formula; functional; energy per unit interface area [J/m^2]
LaZn4/gallium nitride (0001) contact; ML-DFT (r2SCAN); 1.1
ZrNi2Ga/In2AsP(001) contact; ML-DFT (r2SCAN); 0.0
HfRh3/AlGaAs2(001) contact; ML-DFT (r2SCAN); 0.4
zirconium dodecaboride/3C-SiC(001) contact; ML-DFT (r2SCAN); 1.9
YPt2/SiGe(110) contact; ML-DFT (r2SCAN); 0.1
Pd5In3/cadmium telluride (001) contact; ML-DFT (r2SCAN); 0.7
WIr on GaN(000-1); ML-DFT (r2SCAN); 2.2
VPt3/α-Ga2O3(0001) contact; ML-DFT (r2SCAN); 1.5
Be5Au on H-terminated diamond(001); ML-DFT (r2SCAN); 1.7
Ti3AlC2 on CdZnTe2(110); ML-DFT (r2SCAN); -0.5
VPt on ZnTe(001); ML-DFT (r2SCAN); 1.2
Er3Si5 on GaN(10-10); ML-DFT (r2SCAN); 0.1
Gd3Si5/gallium nitride (10-10) contact; ML-DFT (r2SCAN); 0.5
PdPb2 on F-terminated diamond(110); ML-DFT (r2SCAN); -4.3
vanadium digermanide/AlGaSb2(110) contact; ML-DFT (r2SCAN); 1.1
lanthanum monosilicide/AlGaN2(0001) contact; ML-DFT (r2SCAN); 0.6
PtCoO2/AlGaN2(000-1) contact; ML-DFT (r2SCAN); -2.3
yttrium/boron arsenide (110) contact; ML-DFT (r2SCAN); -2.8
Re2P/c-BN(001) contact; ML-DFT (r2SCAN); 4.4
YSn3 on ZnS(001); ML-DFT (r2SCAN); -0.4
Rh2Ge on AlN(10-10); ML-DFT (r2SCAN); 2.3
tantalum diboride/CdZnTe2(001) contact; ML-DFT (r2SCAN); 1.3
La2Sn5/6H-SiC(000-1) contact; ML-DFT (r2SCAN); 1.5
trimolybdenum silicide/aluminum nitride (0001) contact; ML-DFT (r2SCAN); 2.6
TiOs/silicon(110) contact, with segregated S; ML-DFT (r2SCAN); 0.7
LaCu2/InGaP2(110) contact; ML-DFT (r2SCAN); -1.4
Au3Cu on N-terminated diamond(111); ML-DFT (r2SCAN); 4.4
tungsten mononitride/gallium phosphide (110) contact; ML-DFT (r2SCAN); -0.8
iron tetraboride/gallium arsenide (001) contact; ML-DFT (r2SCAN); 1.9
HfPd3/boron phosphide (001) contact; ML-DFT (r2SCAN); 1.5
PtSb/3C-SiC(001) contact; ML-DFT (r2SCAN); 0.9
dicobalt silicide/aluminum nitride (0001) contact; ML-DFT (r2SCAN); 2.6